Estimated by a model fitted to DFT

[ML-estimated HSE06] monoclinic HfO2 (space group P21/c), Sn at a site normally held by Hf with a single Ag atom replacing Hf as its nearest neighbour (remark: shallow levels aren't counted): energy of the +1/0 transition above the valence band top = 0.47 eV
[ML-estimated HSE06] 4H-SiC, C on Si's site next to Ti on Si's site (remark: shallow levels aren't counted): transition level above valence band (0/-1) = 2.83 eV
[surrogate HSE06] alpha-Al2O3, Cu atom at an interstitial site beside S at an O site (remark: shallow levels aren't counted): depth of the +1/-1 level below the CBM = 1.01 eV